Estimates, from a fitted model

# ML-estimated formation enthalpy [eV per atom]; ML-estimated bulk modulus [gigapascals]; ML-estimated highest phonon frequency ω_max [cm^-1]; ML-estimated thermal conductivity [W/(m K)]
Be2Si = -0.08, 105, 539, 41.9
Br3Tl = -0.58, 12.7, 220, 0.433
K3Rh2Br3O6F12 = -1.44, 19.3, 782, 1.00
K1.98Na0.02O2 = -1.29, 35.5, 771, 1.50
Pr3NbO7 (Cmcm) = -3.52, 122, 803, 0.94
Cs6Na3Lu3Sb2Cl28 = -1.97, 12.9, 346, 0.498
Rb2SeBr6 (Fm-3m) = -1.03, 16.1, 223, 0.57
AgAuO2 = -0.13, 80, 596, 4.25
Ag3AlO3 = -1.27, 94, 716, 1.56
Ba6Dy2Zr4O17 = -3.64, 142, 744, 2.65
PrFe (Pm-3m) = 0.03, 54, 198, 7.3
Li6CuO7Se = -1.83, 74, 818, 2.67
CdZnCl4 = -1.38, 20.6, 294, 1.28
Li0.9Au0.1 = -0.12, 21.0, 405, 49.6
Eu4Bi3 = -1.11, 38.6, 120, 1.13
Er2GeBr2 = -1.62, 32.2, 213, 1.66